Estimates for ideal, clean interfaces

{"compound": "P6/mmm YCu5(0001) on P-3c1 Mg4Ta2O9(0001)", "method": "ML-predicted r2SCAN+rVV10", "remark": "this method failed a lab check: work of separation", "work of separation [J/m^2]": 1.49}
{"compound": "film of SrNbO3(010) on Pd3Sn(100)", "method": "ML-predicted r2SCAN+rVV10", "work of separation [J/m^2]": 2.76}
{"compound": "I4/mcm Hf2Ge(211) on Fm-3m CdO(100)", "method": "ML-predicted r2SCAN+rVV10", "remark": "this method failed a lab check: work of separation", "work of separation [J/m^2]": 2.57}
{"compound": "P63/mmc Ti2AlN(0001) on I4/mmm TiAl3(112)", "method": "ML-predicted r2SCAN+rVV10", "work of separation [J/m^2]": 3.95}
{"compound": "film of Er(0001) on HoHg(110)", "method": "ML-predicted r2SCAN+rVV10", "work of separation [J/m^2]": 2.34}
{"compound": "film of PtSn(10-10) on MgO2H2(0001)", "method": "ML-predicted r2SCAN+rVV10", "remark": "this method failed a lab check: work of separation", "work of separation [J/m^2]": 0.35}
{"compound": "Pm-3m ScAl3(110) on P4/mmm BaNb7O9(001)", "method": "ML-predicted r2SCAN+rVV10", "work of separation [J/m^2]": 1.72}
{"compound": "Fm-3m Mg2Ge(111) on R-3m Bi2Te3(0001)", "method": "ML-predicted r2SCAN+rVV10", "work of separation [J/m^2]": 0.66}